# Estimates from a network trained on simulations for materials that may not exist

Compound & Space group & Theory & Remark & Result \\
\hline
RhHgHoO₄ & Imma, orthorhombic & ML-r2SCAN meta-GGA & - & 44 component of the elastic stiffness tensor in Voigt notation 42.9 GPa \\
Li₅NIBr & Imm2, orthorhombic & ML-r2SCAN meta-GGA & - & predicted direct band gap with SOC 2.91 eV \\
BiICl₂ & C2/m, monoclinic & ML-r²SCAN with spin–orbit coupling & - & r²SCAN energy gap with spin-orbit interaction 1.92 eV \\
AlMn₂Na₅F₁₂ & P1̄, triclinic & ML-r2SCAN meta-GGA & - & predicted volume deformation potential of the band gap a_V -0.69 eV \\
Ca₃₅Si₂Ge₃N₃₀ & P2₁, monoclinic & ML-r2SCAN meta-GGA & - & volume 15.7 Å^3/atom \\
Ru₃Zr₇ & P6₃mc, hexagonal & ML-r2SCAN meta-GGA & - & imaginary part of the interband dielectric function at 1.25 eV 39.9 \\
Ga₄NiRh₃La₂ & P4̄m2, tetragonal & ML-r2SCAN meta-GGA & probably metallic, and in good metals electrons carry most of the heat & minimum lattice thermal conductivity κ_min 0.627 W m⁻¹ K⁻¹ \\
Cs₄GeS₄ & Cc, monoclinic & ML-r²SCAN with spin–orbit coupling & - & VB spin splitting 0.18 meV \\